ML estimates for possibly hypothetical materials (not simulated directly):

With ML-r²SCAN, we obtain for Mg₂MoO₅ (P2₁/m, #11) a gap to the next-higher conduction band of 0.05 eV.

With ML-r²SCAN, we obtain for LiBaScSe3 (Cmcm) a gap to the next-higher conduction band of 0.38 eV.

With ML-r²SCAN, we obtain for ordered NaI₀.₅Cl₀.₅ (Pmn2₁, #31) a gap to the next-higher conduction band of 1.46 eV.

Calculations on MgZnBeS3 (P21) with ML-r²SCAN+rVV10 yield a gap to the next-higher conduction band of 0.29 eV.